Neural-network predictions for materials that may not exist

Crystal, Symmetry, Theory, Poisson ratio
monoclinic YBaC₄N₇, "Pc, No. 7", ML-r2SCAN meta-GGA, 0.339
tetragonal GaAlAs, "P422, No. 89", ML-r2SCAN meta-GGA, 0.284
cubic Zr₃N₄, "I4̄3d, No. 220", ML-r2SCAN meta-GGA, 0.274
orthorhombic Ga₃Pt₂Cu, "Cmmm, No. 65", ML-r2SCAN meta-GGA, 0.397
tetragonal NbPd₅P, "P4/mmm, No. 123", ML-r2SCAN meta-GGA, 0.384
monoclinic Al₅La₄Sr, "Pm, No. 6", ML-r2SCAN meta-GGA, 0.248
SePd2GaSn, P4/nmm, ML-r2SCAN meta-GGA, 0.398
hexagonal AlVNb₂O₈, "P6/mmm, No. 191", ML-r2SCAN meta-GGA, 0.305